# Machine-learning estimates for known or invented materials (not calculations)

When Li2(UO2)3(V2O7)2 (space group P-1) is calculated with ML-r2SCAN meta-GGA, the effective mass (holes) is 9.0 m_e.